Machine-learning estimates for real and hypothetical materials (not calculations).

With ML-r2SCAN+U, we obtain for LiNpF6 (space group #12) an effective hole mass for density of states calculations of 17.6 m0.
Calculations on Zn2InPSe2 (space group Imm2) with ML-r2SCAN+rVV10 yield an effective hole mass for density of states calculations of 1.03 m0.
Calculations on CaCuSi4O10 (space group #130) with ML-DFT-r2SCAN yield an effective hole mass for density of states calculations of 12.8 m0.
Calculations on Rb2NiCeO4 (space group #10) with ML-DFT-r2SCAN yield an effective hole mass for density of states calculations of 3.9 m0.
With ML-r2SCAN+rVV10, we obtain for Ge8Bi4H2O (space group #44) an effective hole mass for density of states calculations of 0.98 m0.
With ML-DFT-r2SCAN, we obtain for TlYF4 (space group #141) an effective hole mass for density of states calculations of 4.0 m0.
With ML-r2SCAN+U, we obtain for La3Mo14O30 (space group #102) an effective hole mass for density of states calculations of 5.3 m0.
Calculations on La2UPuO8 (space group #47) with ML-DFT-r2SCAN yield an effective hole mass for density of states calculations of 3.9 m0.
With ML-DFT-r2SCAN, we obtain for Ag2Mg3(VO4)3 (space group #2) an effective hole mass for density of states calculations of 8.3 m0.
Calculations on ZnAl3SnN5 (space group I-4) with ML-DFT-r2SCAN yield an effective hole mass for density of states calculations of 3.79 m0.
With ML-r2SCAN+rVV10, we obtain for LiSr2Zn2As3 (space group #194) an effective hole mass for density of states calculations of 0.78 m0.
With ML-r2SCAN+rVV10, we obtain for NaLi2Pu2Ag3Cl12 (space group P-1) an effective hole mass for density of states calculations of 13.8 m0.
With ML-DFT-r2SCAN, we obtain for LiBS4O14 (space group #14) an effective hole mass for density of states calculations of 16.0 m0.
Calculations on TiGeO4 (space group #47) with ML-DFT-r2SCAN yield an effective hole mass for density of states calculations of 1.42 m0.
Calculations on MgZnCdSi4HgP8 (space group #2) with ML-DFT-r2SCAN yield an effective hole mass for density of states calculations of 1.23 m0.
Calculations on C10H9AuClNS (space group #2) with ML-r2SCAN+rVV10 yield an effective hole mass for density of states calculations of 6.7 m0.
With ML-DFT-r2SCAN, we obtain for Rb2B4S7 (space group #2) an effective hole mass for density of states calculations of 4.8 m0.
With ML-DFT-r2SCAN, we obtain for Cs2Th(AsO4)2 (space group I41/amd) an effective hole mass for density of states calculations of 9.4 m0.
With ML-DFT-r2SCAN, we obtain for Ca2RhSbO6 (space group #1) an effective hole mass for density of states calculations of 5.8 m0.
With ML-r2SCAN+rVV10, we obtain for K3La2CeS6 (space group Cc) an effective hole mass for density of states calculations of 20.8 m0.
Calculations on C14F8Br6 (space group #2) with ML-r2SCAN+rVV10 yield an effective hole mass for density of states calculations of 4.8 m0.
Calculations on K2Ti2Sn2O7 (space group #164) with ML-DFT-r2SCAN yield an effective hole mass for density of states calculations of 1.55 m0.
With ML-DFT-r2SCAN, we obtain for SrTl2F6 (space group #11) an effective hole mass for density of states calculations of 6.0 m0.
With ML-DFT-r2SCAN, we obtain for CaTl2WO7 (space group #14) an effective hole mass for density of states calculations of 6.2 m0.